According to ML-DFT-r2SCAN, Sr2Nb2CrSe (Pmma) has a predicted bandgap of 0.00 eV.